Estimated by a model fitted to DFT

anti-ThCr2Si2-type Gd₂BiO₂ (001) on hexagonal Ta₂GaC (0001) by estimated r²SCAN+rVV10 → work of separation W_sep 3.3 J/m^2
hexagonal C (0001) on cubic ScNiBi (100) by estimated r²SCAN+rVV10 (remark: this method failed a lab check: work of separation) → work of separation W_sep 0.5 J/m^2
P63/mmc Nb2GaC(0001) on Pnma MoO3(100) by estimated r²SCAN+rVV10 (remark: this method failed a lab check: work of separation) → work of separation W_sep 3.9 J/m^2
cubic Ir (111) on orthorhombic InOF (011) by estimated r²SCAN+rVV10 (remark: this method failed a lab check: work of separation) → work of separation W_sep 1.3 J/m^2
orthorhombic YSi (010) on triclinic CaGe₂O₅ (100) by estimated r²SCAN+rVV10 (remark: this method failed a lab check: work of separation) → work of separation W_sep 2.4 J/m^2
bct In (001) on hexagonal SrPd₅ (10-10) by estimated r²SCAN+rVV10 → work of separation W_sep 3.4 J/m^2
Cmcm Fe3Al2Si4(001) on I41/amd YSi2(103) by estimated r²SCAN+rVV10 → work of separation W_sep 2.8 J/m^2
R-3m B13C2(0001) on R-3m KLaTe2(0001) by estimated r²SCAN+rVV10 (remark: this method failed a lab check: work of separation) → work of separation W_sep 0.4 J/m^2
L12-ordered CuAu₃ (110) on tetragonal Sr₂TiO₄ (110) by estimated r²SCAN+rVV10 (remark: this method failed a lab check: work of separation) → work of separation W_sep 0.9 J/m^2
hexagonal LaGa₂ (10-11) on CuAu-type NbIr (101) by estimated r²SCAN+rVV10 → work of separation W_sep 2.8 J/m^2
monoclinic As₂Te₃ (001) on orthorhombic Sr₂PdO₃ (001) by estimated r²SCAN+rVV10 → work of separation W_sep 0.4 J/m^2
Fm-3m La(111) on Pnnm PtGe2(101) by estimated r²SCAN+rVV10 → work of separation W_sep 2.9 J/m^2
tetragonal V₃B₂ (110) on orthorhombic SrN₆ (011) by estimated r²SCAN+rVV10 (remark: this method failed a lab check: work of separation) → work of separation W_sep 3.9 J/m^2
cubic NbN (100) on cubic HfO₂ (111) by estimated r²SCAN+rVV10 (remark: this method failed a lab check: work of separation) → work of separation W_sep 1.5 J/m^2
cubic K₂PdCl₆ (100) on MoSi2-type OsAl₂ (001) by estimated r²SCAN+rVV10 → work of separation W_sep 1.5 J/m^2
tetragonal GeO₂ (101) on tetragonal BaTe₃ (100) by estimated r²SCAN+rVV10 → work of separation W_sep 0.7 J/m^2